Surrogate-model predictions

At the ML-estimated r2SCAN+rVV10 level, the SnSe (010) [Cmcm]/kesterite Cu₂ZnGeTe₄ (001) interface shows an interface separation energy of 0.61 J m⁻².
At the ML-estimated r2SCAN+rVV10 level, the hexagonal Nb₂GaC (101̄0)/tetragonal MgH₂ (100) interface (remark: this method failed a lab check: work of separation) shows an interface separation energy of 1.28 J m⁻².
According to ML-estimated r2SCAN+rVV10, the rhombohedral NaYS₂ (0001)/TiSi2-type RuAl₂ (001) interface has an interface separation energy of 0.47 J m⁻².
At the ML-estimated r2SCAN+rVV10 level, the α-W (110)/hexagonal Nb₃S₄ (101̄0) interface shows an interface separation energy of 2.37 J m⁻².
According to ML-estimated r2SCAN+rVV10, the hexagonal Ti (0001)/cubic KBr (110) interface (remark: this method failed a lab check: work of separation) has an interface separation energy of 0.65 J m⁻².
According to ML-estimated r2SCAN+rVV10, I4/mcm Zr2Ni(101) on P63/mmc SrAgP(10-10) (remark: this method failed a lab check: work of separation) has an interface separation energy of 1.91 J m⁻².
At the ML-estimated r2SCAN+rVV10 level, the rhombohedral MgAl₂Se₄ (0001)/tetragonal Ag₂BaGeS₄ (100) interface shows an interface separation energy of 0.23 J m⁻².
According to ML-estimated r2SCAN+rVV10, Pm-3m TmIn3(111) on Fm-3m NbC(100) has an interface separation energy of 1.61 J m⁻².